Output of a DFT surrogate (not first-principles results).

Task: estimate the ML-r2SCAN result for In₃Ag₃Pt₁₄ (space group #12).
Answer: plasma frequency 3.5 eV

Q: What does ML-r2SCAN give for VZn₂In₄Si₂Au₁₆ (space group #123)?
A: The plasma frequency is 4.7 eV.

Q: What does ML-r2SCAN give for Ce₃SmCo₂P₈Pd₆ (space group #164)?
A: The plasma frequency is 2.5 eV.

Q: What does ML-r2SCAN+U give for Ba₄FeCoPd₂O₁₂ (space group #99)?
A: The plasma frequency is 1.7 eV.

Q: What does ML-r2SCAN give for Hf3Cu2Ga4 (space group Cm)?
A: The plasma frequency is 3.3 eV.

Task: estimate the ML-r2SCAN result for Tc2Cu3Ga (space group Cmmm).
Answer: plasma frequency 4.2 eV

Task: estimate the ML-r2SCAN result for RuGa₂Au (space group #123).
Answer: plasma frequency 5.8 eV

Task: estimate the ML-r2SCAN result for VSi₃ (space group #12).
Answer: plasma frequency 2.5 eV

Q: What does ML-r2SCAN give for Sc₈SiSnRu₂Rh₄ (space group #6)?
A: The plasma frequency is 2.8 eV.

Task: estimate the ML-r2SCAN result for Zr₄In₉BSe₅N (space group #4).
Answer: plasma frequency 2.5 eV

Q: What does ML-r2SCAN give for Sc₂Ni₅GaGe₂ (space group #127)?
A: The plasma frequency is 3.6 eV.

Task: estimate the ML-r2SCAN result for Hf₂Nb₂Ti (space group #139).
Answer: plasma frequency 4.4 eV

Task: estimate the ML-r2SCAN result for Y₃In₃Fe₁₁Co₆ (space group #166).
Answer: plasma frequency 3.1 eV

Q: What does ML-r2SCAN give for Co₄Rh (space group #87)?
A: The plasma frequency is 6.4 eV.

Task: estimate the ML-r2SCAN result for CaAuGa3 (space group Cmcm).
Answer: plasma frequency 5.4 eV

Q: What does ML-r2SCAN give for Sr₆Al₈Zn₆Ir₂Rh₂Au₃ (space group #38)?
A: The plasma frequency is 3.3 eV.

Q: What does ML-r2SCAN give for Sr5LaIn6 (space group Cmmm)?
A: The plasma frequency is 4.0 eV.

Task: estimate the ML-r2SCAN result for CrMnP₂ (space group #31).
Answer: plasma frequency 2.4 eV

Task: estimate the ML-r2SCAN result for Mg₃Mn₃FeCo₉ (space group #187).
Answer: plasma frequency 3.9 eV

Task: estimate the ML-r2SCAN result for Sc4Pt5In (space group P4/mmm).
Answer: plasma frequency 5.7 eV

Task: estimate the ML-r2SCAN result for HoRh₄Si₂ (space group #62).
Answer: plasma frequency 2.4 eV

Q: What does ML-r2SCAN give for ZnIr₃Pd₁₂ (space group #12)?
A: The plasma frequency is 3.7 eV.

Q: What does ML-r2SCAN give for Hf₄CrPd₃ (space group #123)?
A: The plasma frequency is 4.2 eV.

Task: estimate the ML-r2SCAN result for La₆CoIr₂Au (space group #146).
Answer: plasma frequency 2.1 eV